Surrogate-model predictions

With ML-estimated r2SCAN+rVV10, we obtain for Pm-3n Nb3Pt(110) on P-3m1 Ni2In3(01-11) an ideal work of separation (W_sep) of 3.18 J/m2.
Calculations on R-3m PtCoO2(01-12) on R-3m SrCN2(11-20) with ML-estimated r2SCAN+rVV10 (remark: this method failed a lab check: work of separation) yield an ideal work of separation (W_sep) of 1.53 J/m2.
Calculations on Pmc21 AlGaN2(110) [wurtzite (10-10)] on R-3m RbHoSe2(10-11) with ML-estimated r2SCAN+rVV10 yield an ideal work of separation (W_sep) of 0.72 J/m2.
With ML-estimated r2SCAN+rVV10, we obtain for Zr (0001) on top of HfO₂ (1̄11) (baddeleyite type) (remark: this method failed a lab check: a work of adhesion's change between two substrates) a separation work of 2.3 J/m2.
Calculations on hexagonal Zn (0001) grown on cubic MgTe₂ (100) with ML-estimated r2SCAN+rVV10 (remark: this method failed a lab check: work of separation) yield an ideal work of separation (W_sep) of 0.48 J/m2.
With ML-estimated r2SCAN+rVV10, we obtain for R3m CsGeI3(11-20) on R-3m RbErO2(0001) an ideal work of separation (W_sep) of 0.23 J/m2.
Calculations on orthorhombic Y₃Ge₄ (001) grown on tetragonal Pd₄Se (001) with ML-estimated r2SCAN+rVV10 yield an ideal work of separation (W_sep) of 3.77 J/m2.
With ML-estimated r2SCAN+rVV10, we obtain for tetragonal Ti₄O₅ (101) grown on orthorhombic SrZnO₂ (001) (remark: this method failed a lab check: work of separation) an ideal work of separation (W_sep) of 2.51 J/m2.
With ML-estimated r2SCAN+rVV10, we obtain for rhombohedral MgPdF₆ (0001) grown on rhombohedral Fe₂O₃ (0001) an ideal work of separation (W_sep) of 1.25 J/m2.
Calculations on trigonal Ta₂N (0001) grown on hexagonal BeO (101̄0) with ML-estimated r2SCAN+rVV10 (remark: this method failed a lab check: work of separation) yield an ideal work of separation (W_sep) of 1.86 J/m2.
Calculations on orthorhombic Cr₃C (010) grown on hexagonal V₂AlC (0001) with ML-estimated r2SCAN+rVV10 yield an ideal work of separation (W_sep) of 6.19 J/m2.
Calculations on Cmc21 K2Se3(110) on R-3 SbI3(0001) with ML-estimated r2SCAN+rVV10 yield an ideal work of separation (W_sep) of 0.23 J/m2.
With ML-estimated r2SCAN+rVV10, we obtain for cubic Ni₃Si (100) grown on orthorhombic HfGe₂ (010) an ideal work of separation (W_sep) of 4.27 J/m2.
Calculations on cubic TaC (100) grown on rhombohedral AlF₃ (011̄2) with ML-estimated r2SCAN+rVV10 (remark: this method failed a lab check: work of separation) yield an ideal work of separation (W_sep) of 0.55 J/m2.
With ML-estimated r2SCAN+rVV10, we obtain for cubic TaC (100) grown on cubic Lu₂Ti₂O₇ (100) (remark: this method failed a lab check: work of separation) an ideal work of separation (W_sep) of 1.25 J/m2.
Calculations on rhombohedral PdCoO₂ (0001) grown on tetragonal SrS₂ (112) with ML-estimated r2SCAN+rVV10 (remark: this method failed a lab check: work of separation) yield an ideal work of separation (W_sep) of 2.34 J/m2.